Surrogate-model predictions

## CuZn(110) on W2C(111) (ζ-Fe2N structure)
surrogate r2SCAN+rVV10 results
remark: this method has passed no lab check, and failed one on pairs that react
separation work: 3 J/m2

## rhombohedral Ge₄As₂Te₇ (0001) deposited on tetragonal SrCu₂O₂ (100)
surrogate r2SCAN+rVV10 results
ideal work of separation (W_sep): 0.68 J/m2

## orthorhombic ScGe₂ (010) deposited on hexagonal GaN (11-20)
surrogate r2SCAN+rVV10 results
remark: this method failed a lab check: work of separation
ideal work of separation (W_sep): 3.08 J/m2

## cubic ScAl₃ (110) deposited on tetragonal BaTiO₃ (110)
surrogate r2SCAN+rVV10 results
remark: this method failed a lab check: work of separation
ideal work of separation (W_sep): 1.95 J/m2

## rhombohedral Bi (0001) deposited on hexagonal RhTe (10-10)
surrogate r2SCAN+rVV10 results
ideal work of separation (W_sep): 0.47 J/m2

## orthorhombic LaRh (010) deposited on cubic ThTe (110)
surrogate r2SCAN+rVV10 results
ideal work of separation (W_sep): 1.41 J/m2

## Ir (001) on Nb-terminated Nb₂AlC (0001) (211 MAX type)
surrogate r2SCAN+rVV10 results
remark: this method has passed no lab check, and failed one on pairs that react
separation work: 7.04 J/m2

## orthorhombic CaPtO₃ (110) deposited on monoclinic InNbO₄ (110)
surrogate r2SCAN+rVV10 results
ideal work of separation (W_sep): 2.8 J/m2